Estimates, from a fitted model

For each compound: ML-estimated melting point [K]; ML-estimated volume per atom V₀ [Å³/atom]
Cs₄CuGe₂I₂Cl₁₂: 580, 32.4
Ag₆ZnCl₈: 650, 23.0
Sm₂₆In₉Co₈: 1000, 26.8
Cs₃CuBr₅: 750, 38.5
SiAu₂: 990, 16.72
Nd₃TcO₈: 2000, 13.68
SnAs2: 810, 23.0
Ba₂GeO₄ (P2₁/c, No. 14): 1900, 17.08
Rb₃YbCl₆: 1000, 33.9
Ga₅Au: 500, 18.40
Mn₂.₆₇Ni₁.₃₃: 1400, 12.71
ScSn: 1700, 23.2
La₂SeCl₄: 1200, 26.2
TlCdI₃: 630, 36.6
FCl: 180, 20.0
As₄Eu₉Se₁₅: 1300, 27.7
CBr₃: 270, 28.8
YPd (Cmcm): 1600, 21.9
GdAl: 1500, 24.3
Cs3PrBr6: 1000, 43.3
Mn5Sn3 (P63/mcm): 1200, 17.54
KCaF3 (Pm-3m): 1400, 16.84
Y₂Se₃ (P2₁/m, No. 11): 1900, 27.6
K₂Se₅ (P2₁2₁2₁, No. 19): 610, 30.1